## tin vanadium scandium sulfide Sn3VScS7 (P63, #173)
ML-r2SCAN and HSE06 results
ε(0): 30.1

## Bi4TaO8Cl(001) surface (P4/mmm, #123), from the bulk band edges
ML-r2SCAN meta-GGA results
VBM depth below vacuum: 6.96 eV

## film of Si3N4 (10-10) [P31c] on SrWO4 (001) [I41/a]
ML-r2SCAN+rVV10 with HSE06 band edges results
band offset VBM(Si3N4) − VBM(SrWO4): 2.75 eV

## Bi (0001) bonded to MoSi2 (110)
ML-r2SCAN+rVV10 results
remark: this method failed a lab check
reversible work per unit area to separate the interface into two free surfaces: 1.05 J m⁻²